Estimated by a model fitted to DFT

Calculations on mobile interstitial Ru with charge +2 in zinc-blende ZnSe with ML-estimated r2SCAN yield a migration energy of 1 eV.

Calculations on Co interstitial, q = 0 in GaSb (F-43m) (zinc-blende) with ML-r2SCAN yield a migration energy of 0.28 eV.

Calculations on a nearest-neighbor pair of a V_Zr vacancy and sodium replacing a zirconium atom in monoclinic ZrO2 with surrogate HSE06 yield an association energy for Na_Zr(-3) + v_Zr(0) → Na_Zr–v_Zr(-3) of 0.92 eV.

Calculations on the 1NN complex of the Ca_Ga substitutional defect with a single Na interstitial in wurtzite GaN (P63mc) with ML-predicted HSE06 (remark: shallow levels aren't counted) yield a thermodynamic +1/0 level above the valence band of 0.19 eV.